The numbers that follow are not calculations or measurements: all are machine-learned estimates of what the specified method would give. Some random noise has been added.

Q: What is the ML-estimated HSE06 binding energy (drop in energy from two distant neutral defects to one neutral pair) for a defect pair in MoS2 (P63/mmc) with one Pt atom in place of a host Mo atom next to Ca on the Mo sublattice? A: 0.8 eV.
Here the neutral-pair binding energy for the Si_O substitutional defect directly beside the Ta_i defect in Al2O3 (C2/m) is given by ML-estimated HSE06 as 5.2 eV.
The ML-estimated HSE06 result for the pair dissociation energy (energy needed to split the neutral pair into isolated neutral defects) of N at an interstitial site directly beside the Cl_N substitutional defect in GaN (P63mc) is 2.05 eV.
ML-estimated HSE06 neutral-state binding energy for one N atom in place of a host Te atom immediately neighbouring one Si atom in place of a host Te atom in zinc-blende ZnTe: -0.4 eV.
We consider the Sc-on-Hf substitution next to Se occupying one O site in HfO2 (Pca21) (remark: all defects neutral), for which the ML-estimated HSE06 pairwise binding energy is 1.07 eV.
Within the ML-estimated HSE06 approximation, the pair binding energy (neutral charge states, negative if unbound) for the nearest-neighbour pair of the Y-on-Ca substitution and Sb substituting for F in fluorite CaF2 takes the value 4.0 eV.
For one Si atom in place of a host Ga atom immediately neighbouring the In vacancy in InGaZnO4 (P2/m), the neutral-state binding energy expected from ML-estimated HSE06 is about 2.6 eV.
What does ML-estimated HSE06 give for the pairing energy (isolated neutral defects minus neutral pair, positive if bound) of a pair of adjacent defects in monolayer MoS2 comprising a single Al adatom and Te occupying one S site? 0.51 eV.
Property: defect-pair binding energy; system: a complex of the Mo_i defect and Si occupying one P site at nearest-neighbour separation in GaP (remark: all defects neutral); ML-estimated HSE06 value: about 2.3 eV.
Estimated neutral binding energy (referenced to the two isolated neutral defects, positive if pairing is favoured) for rhombohedral LaAlO3 with the Al interstitial sitting right next to a single Ge atom replacing Al (ML-estimated HSE06): -0.3 eV.
For the O-on-S substitution immediately neighbouring substitutional Li on the W site in monolayer WS2, the binding energy (cost of moving the two defects far apart, all species neutral) at the ML-estimated HSE06 level of theory is about 0.8 eV.
This section concerns the nearest-neighbour pair of As at a site normally held by Ga and the Mn interstitial in Ga2O3, whose pair binding energy (neutral charge states, negative if unbound) in ML-estimated HSE06 is about 1.1 eV.
If ML-estimated HSE06 is used for ZnSe containing Hf at a site normally held by Zn and the W interstitial as nearest neighbours, the resulting binding energy (separated minus paired, all defects neutral) is 1.5 eV.
Within ML-estimated HSE06, the pair binding strength (energy by which the neutral pair lies below its separate neutral constituents) for the nearest-neighbour configuration of an interstitial F atom and F at a site normally held by O in BeO comes to 6.58 eV.
Method: ML-estimated HSE06; property: pair stabilization energy (energy saved by combining two neutral defects into a neutral complex); structure: the Te-on-O substitution next to the V_O defect in HfO2 (Pca21); value: 1.8 eV.
The entry for Cd substituting for Si and an extra C atom between lattice sites in adjacent positions in the ZrSiO4 lattice records the ML-estimated HSE06 binding energy (energy released when two neutral defects form a neutral pair) as 4.69 eV.
For C at an interstitial site and Cl at a site normally held by N side by side in BN (F-43m) (remark: all defects neutral), the defect-pair binding energy at the ML-estimated HSE06 level of theory is 2.53 eV.
